Predictions of a model fitted to DFT:

Calculations on C on P's site in AsP5 (space group Cm) with ML-r²SCAN+rVV10 with HSE06 band edges (remark: further charges may be stable) yield an acceptor ionization energy (0/−1) of 0.10 eV. Calculations on amorphous Si96Mg4 oxynitride with 30% N with ML-r²SCAN+rVV10 (remark: a learned potential made the glass) yield a density of 2.54 g/cm^3.